Learned estimates of DFT results for real and hypothetical materials (not first-principles results)

C₁₄H₉BrTm₂ (#12); ML-r²SCAN+rVV10 shifted to the HSE06 gap; ideal PCE at 0.5 μm absorber thickness (direct transitions only) 3.3 %
barium platinum zirconium oxide Ba₄PtZr₂O₁₀ (#36); ML-r²SCAN shifted to the HSE06 gap; ideal PCE at 0.5 μm absorber thickness (direct transitions only) 0.1 %
ScSi2F11 (Ibam); ML-r²SCAN+U shifted to the HSE06 gap; ideal PCE at 0.5 μm absorber thickness (direct transitions only) 0.0 %
KAsF₄ (#59); ML-r²SCAN shifted to the HSE06 gap; ideal PCE at 0.5 μm absorber thickness (direct transitions only) 0.1 %
Cs₃K₂GeP₃ (#62); ML-r²SCAN+rVV10 shifted to the HSE06 gap; ideal PCE at 0.5 μm absorber thickness (direct transitions only) 23.4 %
LuYCF₂ (#156); ML-r²SCAN shifted to the HSE06 gap; ideal PCE at 0.5 μm absorber thickness (direct transitions only) 17.4 %
Mg₃Ca₃P₃I₂Br (#2); ML-r²SCAN+rVV10 shifted to the HSE06 gap; ideal PCE at 0.5 μm absorber thickness (direct transitions only) 2.7 %
Li₃OP₂ (#12); ML-r²SCAN shifted to the HSE06 gap; ideal PCE at 0.5 μm absorber thickness (direct transitions only) 14.5 %
BaBi4O8 (R-3m); ML-r²SCAN+U shifted to the HSE06 gap; ideal PCE at 0.5 μm absorber thickness (direct transitions only) 17.4 %
Mn₃Pu₆Ge₃Cl₈F₁₆ (#143); ML-r²SCAN+rVV10 shifted to the HSE06 gap; ideal PCE at 0.5 μm absorber thickness (direct transitions only) 10.8 %
WVNaRb₄O₄F₈ (#1); ML-r²SCAN+rVV10 shifted to the HSE06 gap; ideal PCE at 0.5 μm absorber thickness (direct transitions only) 0.1 %
silver platinum aluminum oxide AgPtAlO₄ (#74); ML-r²SCAN shifted to the HSE06 gap; ideal PCE at 0.5 μm absorber thickness (direct transitions only) 6.4 %
KGeSe₃ (#2); ML-r²SCAN+rVV10 shifted to the HSE06 gap; ideal PCE at 0.5 μm absorber thickness (direct transitions only) 13.9 %
yttrium gold fluoride YAuF₆ (#130); ML-r²SCAN+rVV10 shifted to the HSE06 gap; ideal PCE at 0.5 μm absorber thickness (direct transitions only) 0.0 %
platinum titanium sulfide Pt₂TiS₆ (#12); ML-r²SCAN+rVV10 shifted to the HSE06 gap; ideal PCE at 0.5 μm absorber thickness (direct transitions only) 28.4 %
NaBrO3 (Pmma); ML-r²SCAN+rVV10 shifted to the HSE06 gap; ideal PCE at 0.5 μm absorber thickness (direct transitions only) 0.0 %
platinum aluminum niobium oxide PtAlNbO₆ (#10); ML-r²SCAN shifted to the HSE06 gap; ideal PCE at 0.5 μm absorber thickness (direct transitions only) 4.4 %
LiClO3 (P21); ML-r²SCAN+rVV10 shifted to the HSE06 gap; ideal PCE at 0.5 μm absorber thickness (direct transitions only) 0.1 %
C12H15ClFN (P21); ML-r²SCAN+rVV10 shifted to the HSE06 gap; ideal PCE at 0.5 μm absorber thickness (direct transitions only) 0.0 %
sodium holmium scandium sulfide Na₄Ho₃ScS₈ (#166); ML-r²SCAN shifted to the HSE06 gap; ideal PCE at 0.5 μm absorber thickness (direct transitions only) 0.8 %
C₁₄H₁₀CuN₂O₁₁Ca (#2); ML-r²SCAN+rVV10 shifted to the HSE06 gap; ideal PCE at 0.5 μm absorber thickness (direct transitions only) 0.2 %
potassium metagallate (#166); ML-r²SCAN shifted to the HSE06 gap; ideal PCE at 0.5 μm absorber thickness (direct transitions only) 0.0 %
C₄H₁₂AlNa (#14); ML-r²SCAN+rVV10 shifted to the HSE06 gap; ideal PCE at 0.5 μm absorber thickness (direct transitions only) 0.0 %
titanium molybdenum tungsten selenide Ti₂MoWSe₈ (#187); ML-r²SCAN+rVV10 shifted to the HSE06 gap; ideal PCE at 0.5 μm absorber thickness (direct transitions only) 16.7 %
plutonium scandium iron oxide PuScFe₉O₁₉ (#15); ML-r²SCAN shifted to the HSE06 gap; ideal PCE at 0.5 μm absorber thickness (direct transitions only) 25.8 %
GaCu₂AsSe₄ (#160); ML-r²SCAN shifted to the HSE06 gap+SOC; ideal PCE at 0.5 μm absorber thickness (direct transitions only) 12.2 %
C₉H₃Sr₂FO₆ (#15); ML-r²SCAN+rVV10 shifted to the HSE06 gap; ideal PCE at 0.5 μm absorber thickness (direct transitions only) 0.0 %
lithium strontium gallium arsenide LiSrGaAs₂ (#12); ML-r²SCAN shifted to the HSE06 gap; ideal PCE at 0.5 μm absorber thickness (direct transitions only) 24.8 %
sodium vanadium bromide NaV₆Br₁₃ (#2); ML-r²SCAN+U+rVV10 shifted to the HSE06 gap; ideal PCE at 0.5 μm absorber thickness (direct transitions only) 1.6 %
AlCaSr₂O₄F (#69); ML-r²SCAN shifted to the HSE06 gap; ideal PCE at 0.5 μm absorber thickness (direct transitions only) 0.1 %
Bi₄TeO₅ (#12); ML-r²SCAN shifted to the HSE06 gap+SOC; ideal PCE at 0.5 μm absorber thickness (direct transitions only) 16.8 %
N₁₀H₁₄MnO₁₂ (#15); ML-r²SCAN+U+rVV10 shifted to the HSE06 gap; ideal PCE at 0.5 μm absorber thickness (direct transitions only) 3.6 %